Estimates from a network trained on simulations for real and hypothetical materials (not calculations)

We ran ML-r2SCAN with HSE06 band edges on the Ga2AsP (110)/Ni4B3 interface (remark: this method failed a lab check) and found that its n-SBH is 0.98 eV.
When the In5Ga4Bi2 (111) surface (C2/m) is calculated with ML-r2SCAN meta-GGA, the vacuum work function is 4.01 eV.
We ran ML-r2SCAN meta-GGA on Si13C12N (R3) and found that its bulk elastic modulus is 229 GPa.
When the (101) surface of Cu2CoSnSe4 (I-42m) is calculated with an ML model of the study of adsorption in HSE06+D4 (starting from r2SCAN+rVV10's structures), the E_ads(O) from HSE06+D4 is 1.81 eV.
When Au (111)/NaF (110) is calculated with ML-r2SCAN+rVV10 with HSE06 band edges, the n-SBH is 4.63 eV.
When an iron atom occupying a titanium lattice site in potassium metatitanate (Cmcm) is calculated with ML-r2SCAN with HSE06 band edges (remark: further charges may be stable), the acceptor ionization energy (0/−1) is 2.72 eV.
When the silicon–silver anti-site defect pair in AgSi3 (Im-3) (charge: 0) is calculated with ML-r2SCAN meta-GGA, the ΔE for site exchange of a nearby atom pair is 1.40 eV.
We ran ML-r2SCAN meta-GGA on InTc on top of a-ZrO2 (remark: a learned potential made the glass) and found that its rigid work of separation is 0.50 J/m2.
When a-Al2O3–Ga2O3–SiO2–BaO (27.9 mol% Al2O3, 27.1 mol% Ga2O3, 34.1 mol% SiO2, 10.9 mol% BaO) is calculated with ML-r2SCAN+rVV10 (remark: a learned potential made the glass), the Young's modulus is 92 GPa.
When the MgCu2Zn2 (01-18) surface (R-3m) is calculated with ML-r2SCAN meta-GGA, the vacuum work function is 4.19 eV.
We ran ML-r2SCAN meta-GGA on InGa3SnS8 (F-43m) and found that its conduction-band effective mass is 0.178 m0.
When a neutral N vacancy in Be23Zn2Ga4Si7N30 (R3m) (N-rich) is calculated with ML-r2SCAN meta-GGA, the formation energy E_f is 3.42 eV.
We ran ML-r2SCAN+rVV10 on a neutral tellurium vacancy in AsTe (P-3m1) (Te-rich growth conditions) and found that its formation energy E_f is 1.08 eV.
When Ba2Pt6SiNb (Cmm2) is calculated with ML-r2SCAN meta-GGA, the estimated electronic band gap is 0.00 eV.
We ran ML-HSE06 hybrid DFT on In5N3O3 (Im-3m) and found that its estimated electronic band gap is 0.80 eV.
When the β-(AlxGa1−x)2O3 (x = 0.625)/β-Ga2O3 interface, coherently strained to (001)-oriented β-Al0.5Ga1.5O3 is calculated with an ML model of a dielectric-dependent hybrid with spin–orbit coupling (remark: this method failed a lab check), the conduction band offset Ec(β-Ga2O3) − Ec(β-Al1.25Ga0.75O3) is -1.16 eV.
When Sn on In's site in BaIn2O4 (P21/m) is calculated with ML-r2SCAN with HSE06 band edges (remark: further charges may be stable), the (+1/0) level relative to the valence band maximum is 3.71 eV.
When Ca3Te2S (C2/c) (temperature: 300) is calculated with ML-r2SCAN+rVV10, the mean κ_lat at 300 K with no phonon–isotope scattering (r2SCAN phonon BTE) is 3.19 W m-1 K-1.
We ran ML-r2SCAN meta-GGA on CoIn2 on ZnS(110) and found that its interface energy is 0.66 J/m2.
We ran ML-r2SCAN meta-GGA on Ba3Sr12Ca2Ce2Zn3 (Pmmm) and found that its E_form is 0.00 eV/atom.
When Cs6AsPSe4S4 (I4/mmm) is calculated with ML-r2SCAN+rVV10, the G is 6.5 GPa.
We ran ML-r2SCAN with HSE06 band edges on a carbon atom occupying a nitrogen lattice site in gallium nitride (F-43m) (Δμ at the growth limit of lowest defect ΔHf) (remark: further charges may be stable) and found that its defect formation energy E^f for a mid-gap Fermi level is 2.16 eV.
We ran ML-HSE06 with spin–orbit coupling on the In0.625Ga0.375As0.8125P0.1875/InxGa1−xAs (x = 0.25) interface, coherently strained to (001)-oriented In0.4375Ga0.5625P (remark: this method failed a lab check) and found that its valence band offset Ev(In0.625Ga0.375As0.8125P0.1875) − Ev(In0.25Ga0.75As) is 0.03 eV.
When Cs3Ho2Br9 (R-3c) (temperature: 300) is calculated with ML-r2SCAN+rVV10, the mean κ_lat at 300 K with no phonon–isotope scattering (r2SCAN phonon BTE) is 0.302 W m-1 K-1.
We ran ML-r2SCAN with HSE06's shift on amorphous Sb23Al29Se48 (remark: a learned potential made the glass; this method failed a lab check) and found that its estimated Eg (Tauc) is 1.37 eV.
We ran ML-r2SCAN meta-GGA on the YCuS2 (102) surface (P21/c) and found that its ionization energy is 4.81 eV.
When Ca2AuZn (R3m) is calculated with ML-r2SCAN+rVV10, the bulk elastic modulus is 32.4 GPa.
When a-Lu2O3–Ta2O5 (71 mol% Lu2O3, 29 mol% Ta2O5) is calculated with ML-r2SCAN meta-GGA (remark: a learned potential made the glass), the static dielectric constant ε0 is 16.6.
When MgIrZnTi (F-43m) is calculated with ML-r2SCAN meta-GGA, the plasma energy is 4.07 eV.
We ran ML-r2SCAN meta-GGA on KCuNpS3 (Cmcm) and found that its G is 22.1 GPa.
When the Ti2V3Si4 (001) surface (P21/c) is calculated with ML-r2SCAN+rVV10, the vacuum work function is 4.01 eV.
We ran ML-r2SCAN meta-GGA on the CoAu4Zn5 (110) surface (P4/mmm) and found that its vacuum work function is 4.79 eV.